Machine-learning estimates for possibly hypothetical materials (not calculations):

At the ML-r2SCAN level, SrCd2BiO (space group P-1) shows a r.m.s. Fermi speed of 6.78 ×10⁵ m/s.
At the ML-r2SCAN level, Y₄OAg₃ (space group Pmm2) shows an electronic density of states at the Fermi level N(E_F) of 0.66 per eV per atom.
According to ML-r2SCAN, VMnGa (space group R3) has an interband part of Im ε(ω) at a photon energy of 0.5 eV of 41.1.
At the ML-r2SCAN level, SrRhZn (space group Pnma) shows a reflectance at 450 nm of 52.1 %.
At the ML-r²SCAN+rVV10 and HSE06 level, Cs₂PuCl₆ (space group P1̄) shows a maximum polar-mode LO frequency ω_LO of 308 cm-1.
At the ML-r2SCAN level, a neutral La vacancy in LaScSe (space group P4/nmm) shows a vacancy-induced change in total magnetic moment of 0.016 Bohr magnetons.
According to ML-r²SCAN+U, Cu₃TiO₅ (space group P2₁/c) has a magnetic energy difference ΔE = E_other − E_FM (lowest-energy other order) of -36 meV per magnetic atom.
According to ML-r²SCAN+rVV10, Sn₂OSe (space group P4/mmm) has a formation energy with SOC of -0.74 eV atom⁻¹.
According to ML-r2SCAN, Th₆Zr₄Cd₃Mo₆C₁₃ (space group P3m1) has a D_calc of 9.2 g/cm³.
At the ML-r2SCAN level, La₂WO₆ (space group P2₁2₁2₁) shows an estimated band gap volume deformation potential of -0.15 eV.
According to ML-r2SCAN, Cu₂RhSn (space group C2/c) has a r.m.s. Fermi speed of 6.24 ×10⁵ m/s.
At the ML-r²SCAN + spin-orbit coupling level, Ga5Te4As4Au (space group P-42m) shows a spin-splitting energy ΔE (CB) of 1.2 meV.
According to ML-r²SCAN + spin-orbit coupling, ordered RbScSe₀.₅S₁.₅ (space group P3m1) has an energy separation of the spin-split valence bands of 0.00 meV.
According to ML-r2SCAN, DyCu₇Al₅ (space group Imm2) (remark: 4f moments left out) has an absolute DOS spin polarization at E_F of 3.2 %.
At the ML-r²SCAN+rVV10 level, NaAg2SbS4 (space group I-42m) shows a density-of-states mass m_d* for holes of 1.43 m₀.
At the ML-r²SCAN with HSE06 band edges level, a phosphorus-on-antimony antisite in SbO(PO₄) (space group P2₁2₁2₁) (remark: further charges may be stable) shows a trap depth E_c − E_t (+/0) of 3.62 eV.